Rough figures, taken from calculations and perturbed at random

approximate DFT-HSE06 gives Lu incorporated on the Hf sublattice paired with Zr incorporated on the Hf sublattice in monoclinic hafnium oxide (P21/c, no. 14) a binding energy of the complex for neutral defects (energy cost of separating the pair) of -0.12 eV. approximate DFT-HSE06 predicts that Ga incorporated on the Al sublattice paired with La incorporated on the Al sublattice in corundum (alumina) has a binding energy of the complex for Fermi energy at the valence band edge (energy cost of separating the pair) of -0.3 eV. approximate DFT-HSE06 gives Mn incorporated on the Ga sublattice paired with a F interstitial in wurtzite gallium nitride (P63mc, no. 186) (remark: Mn_Ga–F_i can rearrange into a lower defect; F_i can rearrange into a lower defect) a binding energy of the complex for Mn_Ga^× + F_i′ ⇌ (Mn_Ga–F_i)′ (energy cost of separating the pair) of 1.08 eV. approximate DFT-HSE06 gives La incorporated on the Hf sublattice paired with Ta incorporated on the Hf sublattice in monoclinic HZO (Pc, no. 7) (alloy with ordered site occupancy) (remark: the host may rearrange around La_Hf–Ta_Hf(+2)) an ε(+2/+1) − Ev of 0.34 eV. approximate DFT-HSE06 gives Au at a substitutional site paired with a Fe interstitial in diamond cubic silicon (remark: at or just beyond a band edge in HSE06) an ε(+2/+1) − Ev of 0.11 eV. approximate DFT-HSE06 gives As incorporated on the Si sublattice paired with Ti incorporated on the Si sublattice in 4H-silicon carbide a binding energy of the complex for neutral defects (energy cost of separating the pair) of 0.47 eV.